Machine-learning estimates for possibly hypothetical materials (not simulated directly):

ML-GGA-PBEsol predicts that ReYBi2 in Pnma has an estimated band gap of 0.00 eV. ML-r²SCAN gives TlH2PO4 in P-1 a hole mass of 2.75 m_e. ML-r²SCAN predicts that a dilute S solute in beta-W has a heat of solution from its element of 2.31 eV. ML-DD-RSH-CAM gives Zr substituting for Pa in Pa3BrO8 in C2/m (remark: further charges may be stable) a transition level above valence band (+1/0) of 0.84 eV. ML-r²SCAN predicts that CsHf5Zr10W16N48 in P4/mmm has an energy of formation of -1.05 eV per atom. ML-r²SCAN gives amorphous SiO2/HfO2 with an oxide layer of 75% Yb and 25% Nb (remark: a learned potential made the glass; this method failed a lab check; the HfO2 is largely crystalline) a threshold shift of -0.135 V. ML-r²SCAN+rVV10 with HSE06 band edges predicts that Na(110) deposited on MoO3(100) (remark: this method failed a lab check) has an electron barrier of 0.18 eV. ML-r²SCAN gives a Rh4GeSb3(001) slab in Pm a surface energy of 1.20 J/m². ML-r²SCAN gives La2Pd4Ga3Si in P-4m2 an estimated band gap of 0.00 eV. ML-r²SCAN gives C18H14N2O6 in P-1 a static permittivity of 4.39. ML-HSE predicts that SnDy2Te4 in P2/m has an electronic permittivity of 10.0. ML-r²SCAN gives amorphous Si0.59B0.24Y0.17O1.79 (remark: a learned potential made the glass) a static dielectric constant of 5.78. ML-r²SCAN+rVV10 predicts that ML Bi2Te3 contacted by NiAl(110) has a unrelaxed work of separation of 1.00 J/m². ML-r²SCAN predicts that BaNbO2(AsO4) in P21/c (at 300 K) has an isotopically pure lattice thermal conductivity of 1.45 W/(m K). ML-r²SCAN+rVV10 with HSE06 band edges predicts that PdCoO2(01-15) deposited on cubic ZnS(111)B, coincidence cell 3 (remark: this method failed a lab check) has an electron barrier of 1.63 eV. ML-r²SCAN gives Co2Ir5Si in P4/mmm an estimated band gap of 0.00 eV. ML-r²SCAN predicts that a NbOTe4Cl4(001) slab in P-1 has an ionization potential of 6.05 eV. an ML model of a learned potential gives amorphous Si0.64La0.23Ti0.13O1.89 a density of 3.37 g/cm³. ML-r²SCAN gives ordered Ba0.1875Ca0.8125 in P-6m2 an energy of formation of 0.04 eV per atom. an ML model of a dielectric-dependent hybrid with spin–orbit coupling gives the Sr0.5Pb0.5Sn0.75Ti0.25O3/PbZrO3 interface, (001) orientation, at the in-plane lattice constant of PrScO3 (remark: this method failed a lab check) a hole barrier from the first layer into the second of -0.23 eV. ML-r²SCAN with HSE06 band edges predicts that the VP/GaAs(100) interface (remark: this method failed a lab check) has an electron barrier of 0.75 eV. ML-r²SCAN+U gives Na5S2F13 in C2/m an estimated band gap of 4.56 eV. ML-r²SCAN predicts that SrCuAg in P-6m2 has a plasma frequency of 5.29 eV. ML-r²SCAN predicts that a crystalline ZnTa/HfO2 stack, with 4.5 O/nm² at the interface (remark: a learned potential made the glass) has a unrelaxed work of separation of 3.32 J/m².